Surrogate-model predictions

ML-estimated r2SCAN+rVV10 gives trigonal CaMg₂N₂(0001) covered by cubic BP(111)B an interfacial work of separation of 2.68 J/m².